Estimated by a model fitted to DFT

Within estimated HSE06, a sodium atom at an interstitial site beside a potassium atom at an interstitial site in 4H-SiC (remark: shallow levels aren't counted) is found to have a transition level above valence band (+2/0) of 3.01 eV.
Within ML-r2SCAN, Ti migration by the interstitial mechanism in HfO2 in P21/c (monoclinic, charge +1) is found to have a long-range migration barrier of 2.79 eV.